Surrogate-model predictions

| formula | symmetry | case | functional | result |
|---|---|---|---|---|
| SiC | - | 0 state of the Zr_C-V_C pair, 3C | surrogate r2SCAN | migration barrier 5.61 eV |
| TiC | Fm-3m | O_C with a neighbouring V_C, rock-salt | ML-predicted r2SCAN | energy barrier for diffusion (excluding formation) 3.72 eV |
| CdTe | F-43m | Cr atom at an interstitial site [+1], zinc-blende | surrogate r2SCAN | migration energy 0.45 eV |
| monoclinic HfO2 | - | Ni on interstitial sites [+1] | surrogate r2SCAN | energy barrier for diffusion (excluding formation) 2.65 eV |
| Al2O3 | C2/m | interstitially diffusing Ag, q = +2, θ-phase | estimated r2SCAN | migration energy 0.46 eV |
| tetragonal ZrO2 | - | -1 state of B on interstitial sites | estimated r2SCAN | diffusion barrier 1.62 eV |